Estimated by a model fitted to DFT

formula & case & method & binding energy (positive if they attract) (Li_Be(-1) + W_Be(+2) → Li_Be–W_Be(+1)) [eV] \\
\hline
bromellite (BeO) & lithium–tungsten defect pair (Li_Be–W_Be) & ML-estimated HSE & 1.29 \\